{"compound": "AsV2Se4", "space_group": "Cm", "method": "ML-r2SCAN", "formation energy per atom [eV per atom]": -0.68}